Estimates for ideal, clean interfaces

At the ML-estimated r2SCAN+rVV10 level, α-W(110) on cubic HfO₂(110) (remark: this method failed a lab check: work of separation) shows a work of separation W_sep of 2.03 J m-2.

According to ML-estimated r2SCAN+rVV10, Ir(001) on top of TaSi₂(112̄1) (remark: this method has passed no lab check, and failed one on pairs that react) has a work of separation W_sep of 5.32 J m-2.

At the ML-estimated r2SCAN+rVV10 level, Cu₂GeTe₃(010) on Ti₂Se(100) shows a work of separation W_sep of 2.24 J m-2.

According to ML-estimated r2SCAN+rVV10, CoAl₂O₄(100) on KF(100) has a work of separation W_sep of 0.97 J m-2.

According to ML-estimated r2SCAN+rVV10, P-421c Pd4Se(001) on Fm-3m BaF2(111) (remark: this method failed a lab check: work of separation) has a work of separation W_sep of 0.67 J m-2.

At the ML-estimated r2SCAN+rVV10 level, PbS(100) on RbCl(100) shows a work of separation W_sep of 0.24 J m-2.

According to ML-estimated r2SCAN+rVV10, Pt(111) on IrSi(010) has a work of separation W_sep of 4.02 J m-2.

At the ML-estimated r2SCAN+rVV10 level, Fm-3m Co(100) on Cmc21 Rb2S3(010) (remark: this method failed a lab check: work of separation) shows a work of separation W_sep of 2.49 J m-2.

According to ML-estimated r2SCAN+rVV10, P6/mmm YGa2(0001) on Pm-3n V3Si(111) has a work of separation W_sep of 3.24 J m-2.

At the ML-estimated r2SCAN+rVV10 level, Na₃P(101̄0) on Cr₂O₃(0001) shows a work of separation W_sep of 2.22 J m-2.

According to ML-estimated r2SCAN+rVV10, Fm-3m CoO(100) on I41/amd HfSiO4(110) has a work of separation W_sep of 1.07 J m-2.

According to ML-estimated r2SCAN+rVV10, CuAl(001) on BaWO₄(001) (remark: this method failed a lab check: work of separation) has a work of separation W_sep of 0.9 J m-2.

According to ML-estimated r2SCAN+rVV10, V₂GaC(101̄0) on Ta₂C(011̄1) has a work of separation W_sep of 2.6 J m-2.

At the ML-estimated r2SCAN+rVV10 level, BaZnOS(010) on SnF₄(001) shows a work of separation W_sep of 0.48 J m-2.

According to ML-estimated r2SCAN+rVV10, I4/m Nb21S8(100) on Pm-3m LaSn3(100) has a work of separation W_sep of 2.32 J m-2.

At the ML-estimated r2SCAN+rVV10 level, V₃S(110) on RbAu(110) (remark: this method failed a lab check: work of separation) shows a work of separation W_sep of 1.08 J m-2.

According to ML-estimated r2SCAN+rVV10, Pt₂Ge₃(100) on InN(112̄0) (remark: this method failed a lab check: work of separation) has a work of separation W_sep of 2.07 J m-2.

According to ML-estimated r2SCAN+rVV10, TiAl(110) on monoclinic Al₂O₃(100) (remark: this method failed a lab check: work of separation) has a work of separation W_sep of 0.99 J m-2.

At the ML-estimated r2SCAN+rVV10 level, NbSb₂(201̄) on Pd(110) shows a work of separation W_sep of 2.96 J m-2.

According to ML-estimated r2SCAN+rVV10, monoclinic MoO₂(010) on SrCaGe(001) (remark: this method failed a lab check: work of separation) has a work of separation W_sep of 1.52 J m-2.

According to ML-estimated r2SCAN+rVV10, CoB(110) on VRh₃(100) has a work of separation W_sep of 5.41 J m-2.

According to ML-estimated r2SCAN+rVV10, Ti₅Se₄(110) on CsICl₂(123̄2) (remark: this method failed a lab check: work of separation) has a work of separation W_sep of 1.34 J m-2.

At the ML-estimated r2SCAN+rVV10 level, Pnma PdGe(101) on P4/nbm BaAl2Te4(100) (remark: this method failed a lab check: work of separation) shows a work of separation W_sep of 0.71 J m-2.

According to ML-estimated r2SCAN+rVV10, P63mc MoN(11-20) on P-6m2 MoP(0001) has a work of separation W_sep of 4.89 J m-2.